Surrogate-model predictions for real and hypothetical materials.

Q: What does ML-r2SCAN with HSE06 band edges give for a Tb antisite on the Sn site in Tb3CuSnS7 (P63, #173) (Δμ at the growth limit of lowest defect ΔHf) (remark: further charges may be stable)?
A: The defect formation energy at mid-gap is 1.47 eV.

Q: What does an ML model of the study of a defect (r2SCAN, against HSE06's band edges) give for a nitrogen-on-oxygen substitution (N(O)) in BaSiO3 (P212121, No. 19) (remark: further charges may be stable)?
A: The defect formation enthalpy at mid-gap EF under the growth conditions most favourable to the defect is 1.64 eV.